{"compound": "SrPa2O6", "space_group": "P-31m", "method": "ML-r2SCAN", "incompressibility K [GPa]": 89}
{"compound": "Sr2AcNbO6", "space_group": "C2/m", "method": "ML-r2SCAN", "incompressibility K [GPa]": 123}
{"compound": "Sr4TaNb3O8", "space_group": "R-3m", "method": "ML-r2SCAN", "incompressibility K [GPa]": 154}
{"compound": "NbPtGe", "space_group": "P-62m", "method": "ML-r2SCAN", "incompressibility K [GPa]": 207}
{"compound": "BaTaVO6", "space_group": "Pmc21", "method": "ML-r2SCAN", "incompressibility K [GPa]": 95}
{"compound": "Ba2Mg5Si3", "space_group": "P4mm", "method": "ML-r2SCAN", "incompressibility K [GPa]": 44}
{"compound": "Ni8Pt6Cu", "space_group": "P-1", "method": "ML-r2SCAN", "incompressibility K [GPa]": 219}
{"compound": "Ba4Ni2C5", "space_group": "Pmm2", "method": "ML-r2SCAN", "incompressibility K [GPa]": 56}
{"compound": "Zr64AgPd7", "space_group": "I4/mmm", "method": "ML-r2SCAN", "incompressibility K [GPa]": 98}
{"compound": "YNi4Pt", "space_group": "I-4", "method": "ML-r2SCAN", "incompressibility K [GPa]": 170}
{"compound": "Co2IrO4", "space_group": "Imma", "method": "ML-r2SCAN+U", "incompressibility K [GPa]": 179}
{"compound": "Gd3NiAlTe7", "space_group": "P63", "method": "ML-r2SCAN", "incompressibility K [GPa]": 42}
{"compound": "ZrRhCu2", "space_group": "Pmmn", "method": "ML-r2SCAN", "incompressibility K [GPa]": 170}
{"compound": "Bi3Se2", "space_group": "R32", "method": "ML-r2SCAN", "incompressibility K [GPa]": 31}
{"compound": "LaIrZn3", "space_group": "I4mm", "method": "ML-r2SCAN", "incompressibility K [GPa]": 89}
{"compound": "K2In3Br2F6", "space_group": "P21/c", "method": "ML-r2SCAN+U", "incompressibility K [GPa]": 23}
{"compound": "ZrMo4Zn", "space_group": "P4/mmm", "method": "ML-r2SCAN", "incompressibility K [GPa]": 192}
{"compound": "LaAg2Al2", "space_group": "P4/nmm", "method": "ML-r2SCAN", "incompressibility K [GPa]": 82}
{"compound": "Mg2Hf", "space_group": "P-3m1", "method": "ML-r2SCAN", "incompressibility K [GPa]": 55}
{"compound": "Zr7Sn2C6", "space_group": "P-3m1", "method": "ML-r2SCAN", "incompressibility K [GPa]": 164}
{"compound": "ScPd5Ni2", "space_group": "I4/mmm", "method": "ML-r2SCAN", "incompressibility K [GPa]": 167}
{"compound": "Gd3ScTe", "space_group": "Pm-3m", "method": "ML-r2SCAN", "incompressibility K [GPa]": 50}
{"compound": "PdPtAuAl", "space_group": "P4mm", "method": "ML-r2SCAN", "incompressibility K [GPa]": 179}
{"compound": "FeAu4Pt4", "space_group": "I4/mmm", "method": "ML-r2SCAN", "incompressibility K [GPa]": 199}